Estimated by a model fitted to DFT

Formula  Functional  Remark  Work of separation W_sep [J/m^2]
NiGe(101) (Pnma)/Zr5Si3(10-10) (P6_3/mcm) interface  ML-predicted r²SCAN+rVV10  -  3.63
R-3m NaYS2(0001) on Pmn21 AgCd2GaS4(010)  ML-predicted r²SCAN+rVV10  -  0.64
Fd-3m ScNi2(110) on F-43m LiAlGe(110)  ML-predicted r²SCAN+rVV10  this method failed a lab check: work of separation  3
Fm-3m CoSi2(110) on I41/amd TiO2(112)  ML-predicted r²SCAN+rVV10  this method failed a lab check: work of separation  1.11
TaB2(10-11) (P6/mmm)/SrCaSi(100) (Pnma) interface  ML-predicted r²SCAN+rVV10  this method failed a lab check: work of separation  1.29
MoO2(100) (P4_2/mnm)/RhSi(100) (P2_13) interface  ML-predicted r²SCAN+rVV10  -  1.38
Pd2Ge(10-10) (P-62m)/YB2(10-11) (P6/mmm) interface  ML-predicted r²SCAN+rVV10  -  3.09
Au(111) on W-ended W2B(001) (CuAl2 structure)  ML-predicted r²SCAN+rVV10  this method has passed no lab check, and failed one on pairs that react  3.94
P63mc GaN(11-20) on Immm CsS(011)  ML-predicted r²SCAN+rVV10  -  0.53
Ir(001) on B-ended NbB2(0001) (aluminium diboride structure)  ML-predicted r²SCAN+rVV10  this method has passed no lab check, and failed one on pairs that react  5.16
Zr(0001) on Nb2C(01−12) (anti-CdI2 structure)  ML-predicted r²SCAN+rVV10  this method has passed no lab check, and failed one on pairs that react  3.78
TbHg(100) (Pm-3m)/FeAl6(111) (Cmcm) interface  ML-predicted r²SCAN+rVV10  -  2.69